Estimated by a model fitted to DFT

ferroelectric orthorhombic hafnium oxide, hydrogen–iron defect pair (Hᵢ–Fe_Hf) by ML-HSE06 => binding energy (positive if they attract) (between neutral defects) 4.64 eV
hexagonal La2O3 [P-3m1], C on O's site next to interstitial O by ML-HSE06 => binding energy (positive if they attract) (C_O(+4) + O_i(-2) → C_O–O_i(+2)) 3.27 eV
alpha-alumina [No. 167], vacancy–tin defect pair (VAl–SnAl) by ML-estimated HSE06 => binding energy (positive if they attract) (Sn_Al(-1) + v_Al(-3) → Sn_Al–v_Al(-4)) -0.5 eV
wurtzite BeO [P63mc], Si on O's site next to Te on O's site by estimated HSE06 => binding energy (positive if they attract) (Fermi level at the conduction band's bottom) -0.08 eV
cubic gallium arsenide, tellurium–sodium defect pair (TeAs–NaGa) by ML-estimated HSE06 => binding energy (positive if they attract) (Na_Ga(-1) + Te_As(+1) → Na_Ga–Te_As(0)) 0.67 eV
ZnSe, boron substitutional on zinc neighboring a sulfur substitutional on selenium by surrogate HSE06 => binding energy (positive if they attract) (between neutral defects) 0.09 eV
germanium-I, zinc–carbon defect pair (ZnGe–CGe) by ML-predicted HSE06 => binding energy (positive if they attract) (between neutral defects) 0.4 eV
rutile titanium dioxide [No. 136], cobalt–sodium defect pair (Coᵢ–Na_Ti) by surrogate HSE06 => binding energy (positive if they attract) (Na_Ti(-3) + Co_i(0) → Na_Ti–Co_i(-3)) 0.33 eV
4H-silicon carbide [No. 186], antimony–carbon defect pair (SbC–CSi) by ML-HSE06 => binding energy (positive if they attract) (C_Si(0) + Sb_C(+1) + 2 e⁻ → C_Si–Sb_C(-1)) 1.79 eV
zinc blende SiGe [No. 216], vacancy–oxygen defect pair (VSi–OGe), ordered alloy by estimated HSE06 => binding energy (positive if they attract) (O_Ge(0) + v_Si(-2) → O_Ge–v_Si(-2)) 2.51 eV
sinoite (disilicon dinitride oxide), vacancy–magnesium defect pair (VN–MgSi) by estimated HSE06 => binding energy (positive if they attract) (Mg_Si(0) + v_N(+1) → Mg_Si–v_N(+1)) 3.04 eV
IGZO [No. 10], oxygen–vacancy defect pair (Oᵢ–Va_Ga), ordered alloy by ML-predicted HSE06 => binding energy (positive if they attract) (Fermi level at mid-gap) 1.65 eV
quartz-type germanium dioxide, molybdenum–hafnium defect pair (MoGe–HfGe) by estimated HSE06 => binding energy (positive if they attract) (Hf_Ge(0) + Mo_Ge(+1) → Hf_Ge–Mo_Ge(+1)) 0.26 eV
wurtzite gallium nitride [No. 186], lithium–fluorine defect pair (Liᵢ–Fᵢ) by ML-estimated HSE06 => binding energy (positive if they attract) (F_i(-1) + Li_i(+1) → F_i–Li_i(0)) 0.91 eV
zinc blende gallium antimonide, phosphorus–phosphorus defect pair (PGa–PGa) by surrogate HSE06 => binding energy (positive if they attract) (P_Ga(0) + P_Ga(+2) → P_Ga–P_Ga(+2)) 0.46 eV
CuAu-I ordered InGaAs₂, calcium–beryllium defect pair (CaGa–BeGa), ordered alloy by ML-estimated HSE06 => binding energy (positive if they attract) (Be_Ga(-1) + Ca_Ga(-1) + 2 h⁺ → Be_Ga–Ca_Ga(0)) 0.14 eV
rhombohedral lanthanum aluminate [No. 167], gallium–iron defect pair (GaO–FeAl) by ML-HSE06 => binding energy (positive if they attract) (Fe_Al(+1) + Ga_O(+5) → Fe_Al–Ga_O(+6)) -0.2 eV
2H-tungsten diselenide [No. 194], potassium–phosphorus defect pair (Kᵢ–P_W) by ML-HSE06 => binding energy (positive if they attract) (between neutral defects) 1.83 eV
monoclinic gallium oxide, phosphorus–carbon defect pair (PO–CO) by surrogate HSE06 => binding energy (positive if they attract) (Fermi level at the host's own trapped hole's level) -4.55 eV
monoclinic ZrO2 [P21/c], La on Zr's site next to interstitial Zr by ML-HSE06 => binding energy (positive if they attract) (La_Zr(-1) + Zr_i(+2) → La_Zr–Zr_i(+1)) 0.78 eV
zinc-blende InP [F-43m], Sc on In's site next to interstitial O by estimated HSE06 => binding energy (positive if they attract) (Sc_In(0) + O_i(0) → Sc_In–O_i(0)) 0.38 eV
diamond cubic silicon, sulfur–chlorine defect pair (SSi–ClSi) by ML-estimated HSE06 => binding energy (positive if they attract) (Cl_Si(+1) + S_Si(+1) → Cl_Si–S_Si(+2)) 2.41 eV
diamond (carbon), tellurium–magnesium defect pair (TeC–MgC) by surrogate HSE06 => binding energy (positive if they attract) (Mg_C(-1) + Te_C(+2) → Mg_C–Te_C(+1)) 5.01 eV
alpha-tin monoxide, boron–boron defect pair (BSn–BSn) by ML-predicted HSE06 => binding energy (positive if they attract) (B_Sn(+1) + B_Sn(+1) → B_Sn–B_Sn(+2)) 0.54 eV